# Neural-network predictions (not first-principles results)

crystal	symmetry	case	theory	remark	result
Pbcn V2C(110) on P63/mmc Mg(0001)	-	-	ML-r²SCAN+rVV10	this method failed a lab check	interfacial work of separation 2.8 J m-2
tetragonal KBaNpO4	I4mm	barium interstitial	ML-r²SCAN with HSE06 band edges	further charges may be stable	(+1/0) level relative to the valence band maximum 2.6 eV
triclinic MgMn3Zr2N6	P1	-	ML-r²SCAN	-	predicted band gap Eg 0.1 eV
orthorhombic Ca3Mg4In4Ir3	Cmce	-	ML-r²SCAN	-	bulk modulus B0 68 GPa
tetragonal BaLuMgFeO5	P4mm	-	ML-HSE06	-	electronic part of the relative permittivity (εel) 4.1
OsO2 on AlGaSb2(110)	-	-	ML-r²SCAN with HSE06 band edges	this method failed a lab check	electron injection barrier 0.6 eV
β-Al1.5Ga0.5O3/β-Al0.75In0.25GaO3 on β-Al1.25Ga0.75O3(−201)	-	-	an ML model of a dielectric-dependent hybrid with spin–orbit coupling	this method failed a lab check	conduction band offset (β-Al0.75In0.25GaO3 relative to β-Al1.5Ga0.5O3) -0.8 eV
amorphous Si63Sc27Ti10 oxynitride with 32% N	-	-	ML-r²SCAN	a learned potential made the glass	form. energy -2.5 eV/atom
interface of Al0.53125Ge0.46875 with Si0.5625Ge0.4375, coherently strained to (110)-oriented Ge	-	-	ML-HSE06 with spin–orbit coupling	this method failed a lab check	valence band offset (Al0.53125Ge0.46875 relative to Si0.5625Ge0.4375) -0.3 eV
Sr2ZnGeSi2	Pmm2	-	ML-r²SCAN+rVV10	-	ΔEf -0.5 eV/atom
monoclinic Sr3Zn2Ga4	C2/m	-	ML-r²SCAN	-	bulk modulus B0 44 GPa
tetragonal GeOTe	P4/nmm	-	ML-r²SCAN+rVV10	-	bulk modulus B0 39 GPa
LiBi5Te4Pb4Se8	I4/m	(100) surface	ML-r²SCAN+rVV10	-	surface formation energy 0.4 J m-2
a-Ge34Si25As5Te27Se9	-	-	ML-HSE06	a learned potential made the glass	predicted band gap excluding tail states 1.5 eV
triclinic Zr13Pt2	P-1	-	ML-r²SCAN	-	unscreened plasma frequency 2.2 eV
triclinic C8H7CuIN3	P-1	-	ML-r²SCAN	-	predicted band gap Eg 1.4 eV
orthorhombic Zr2Zn3Al	Pmm2	-	ML-r²SCAN	-	predicted band gap Eg 0.0 eV
Sc2HfSi2	Immm	(001) surface	ML-r²SCAN	-	work function φ 2.7 eV
rhombohedral LiCa4In3	R-3m	-	ML-r²SCAN	-	intrinsic resistivity at 300 K 36 micro-ohm cm
orthorhombic Ca2CuSn6	Amm2	-	ML-r²SCAN	-	unscreened plasma frequency 4.9 eV
tetragonal Sn3O2	P4/nmm	-	ML-r²SCAN+rVV10	-	bulk modulus B0 48 GPa
a-Si13B41N27H19 (1.729 g/cm3)	-	-	ML-r²SCAN+rVV10	a learned potential made the glass	energy of formation from the elements -0.4 eV/atom
Hf2GaB4	Cmcm	(111) surface	ML-r²SCAN	-	work function φ 4.1 eV
β-Al0.5In0.5GaO3/β-Al0.25Ga1.75O3 on β-Al1.5Ga0.5O3(−201)	-	-	an ML model of a dielectric-dependent hybrid with spin–orbit coupling	this method failed a lab check	valence band offset (β-Al0.5In0.5GaO3 relative to β-Al0.25Ga1.75O3) 0.5 eV